Estimates, from a fitted model

# ML-estimated ionization energy [eV]
K3BiCl6 = 7.30
Li3PrSb2 = 4.27
BiSCN = 6.13